Estimates, from a fitted model

Table. ML-estimated average volume per atom [Å³/atom].
orthorhombic Ca2CsP3O10 (Pbcn, no. 60) is 15.42
Ba5Gd8Co3.99Ni0.01O21 is 14.53
CsV3S2O12 is 14.04
Na2H14C4Te4O9 is 12.82
Lu2BrO10 is 15.91
LiY2RuO6 is 11.39
Ti2ZnHgO6 is 11.29
RbEuHgS3 is 27.3
ZrC3H8SeBr6 is 18.63
CuB2H6Cl2 is 11.99
K3Hg20 is 26.3
Be2AsHO3F2 is 11.26
Tl1.2Cu0.8GeSe3 is 25.5
Gd5Bi3N6O7 is 15.22
MnH15C6Br5 is 13.38
NaPbN4O2 is 14.91